Calculated results with some random noise added

The F–Fe complex (F_i–Fe_Ga) in wurtzite gallium nitride was studied in approximate HSE06 (remark: Fe_Ga–F_i can rearrange into a lower defect), where its trap depth Ec − Et (-1/0) equals 2.66 eV. La on Zr's site next to Mg on Zr's site in monoclinic ZrO2 (space group P21/c) was studied in approximate HSE06 (remark: the host may rearrange around La_Zr–Mg_Zr(+1); a lower state of La_Zr–Mg_Zr(+1) may be missing; the host may rearrange around Mg_Zr(+1)), where its E_bind (La_Zr^{0} + Mg_Zr^{+1} → (La_Zr-Mg_Zr)^{+1}, positive means attraction) equals 1.18 eV. The Sn–In complex (Sn_Hf–In_Hf) in monoclinic hafnium oxide (space group No. 14) was studied in approximate HSE06, where its trap depth Ec − Et (-1/0) equals 5.46 eV. The vacancy–Si complex (V_N–Si_B) in h-boron nitride (space group No. 194) was studied in approximate HSE06 (remark: Si_B–v_N(0) has rearranged away from the named sites), where its E_bind (Si_B^{0} + V_N^{0} → (Si_B-V_N)^{0}, positive means attraction) equals 4.37 eV. Diffusion of interstitial F in scandium oxide (space group No. 206) (bixbyite, q=-1) was studied in approximate r²SCAN, where its migration barrier for 3D percolation equals 1.93 eV. Within approximate HSE06, Mg on Si's site next to O on N's site in beta-Si3N4 (space group P63/m) (remark: the host may rearrange around O_N(0)) is found to have an E_bind (neutral defects, positive means attraction) of 5.13 eV. F on O's site next to Si on Hf's site in HfZrO4 (space group Pc) (an ordered alloy) was studied in approximate HSE06, where its trap level Et − Ev (-1/+1) equals 5.32 eV. Within approximate HSE06, the vacancy–Ca complex (V_O–Ca_Y) in cubic yttrium oxide is found to have a trap level Et − Ev (0/+1) of 3.22 eV.